Rough figures, taken from calculations and perturbed at random

According to approximate r²SCAN, diffusion of interstitial Na in cubic carbon in Fd-3m (diamond-cubic, singly positive) has a migration barrier (in all three dimensions) of 2.1 eV.

According to approximate HSE06, the Zr–Al complex (ZrHf–AlHf) in ferroelectric orthorhombic hafnium(IV) oxide (remark: the host may rearrange around Al_Hf–Zr_Hf(+2); the host may rearrange around Al_Hf(+1)) has a binding energy (positive if they attract) (Al_Hf(+1) + Zr_Hf(0) + h⁺ → Al_Hf–Zr_Hf(+2)) of 0.06 eV.